Estimates for ideal, clean interfaces

ScNi2(110) (Fd-3m) on a MnPd(110) (P4/mmm) substrate
functional: ML-predicted r2SCAN+rVV10
work of separation: 3.65 J/m²

W(100) (Pm-3n) on an Ir(111) (Fm-3m) substrate
functional: ML-predicted r2SCAN+rVV10
work of separation: 6.15 J/m²

Sr3P2O8(0001) (R-3m) on a Ba2PCl(01-12) (R-3m) substrate
functional: ML-predicted r2SCAN+rVV10
work of separation: 0.65 J/m²

PtCoO2(0001) (R-3m) on an InAs(111)A (F-43m) substrate
functional: ML-predicted r2SCAN+rVV10
remark: this method failed a lab check: work of separation
work of separation: 3.75 J/m²

LaGa2(0001) (P6/mmm) on a HfO2(100) (P42/nmc) substrate
functional: ML-predicted r2SCAN+rVV10
remark: this method failed a lab check: work of separation
work of separation: 1.82 J/m²

Fm-3m Al(111) on I4/mmm Y2BiO2(001)
functional: ML-predicted r2SCAN+rVV10
work of separation: 2.13 J/m²

TcP3(100) (Pnma) on an AlGaN2(010) (Pmc21) [wurtzite (10-10)] substrate
functional: ML-predicted r2SCAN+rVV10
work of separation: 2.51 J/m²

Ba3MgNb2O9(11-20) (P-3m1) on a UO3(110) (Pm-3m) substrate
functional: ML-predicted r2SCAN+rVV10
work of separation: 1.66 J/m²

LaCuOSe(102) (P4/nmm) on a BiOI(001) (P4/nmm) substrate
functional: ML-predicted r2SCAN+rVV10
work of separation: 0.46 J/m²

Pm-3m TmTl(111) on P42/mnm CoGa3(111)
functional: ML-predicted r2SCAN+rVV10
work of separation: 2.52 J/m²

Al(111) deposited on Ta-terminated ε-Fe2N-structured Ta2N(10−11)
functional: ML-predicted r2SCAN+rVV10
remark: this method has passed no lab check, and failed one on pairs that react
work of separation: 3.63 J/m²

HoAs(100) (Fm-3m) on a Zr3O(0001) (R-3c) substrate
functional: ML-predicted r2SCAN+rVV10
work of separation: 2.56 J/m²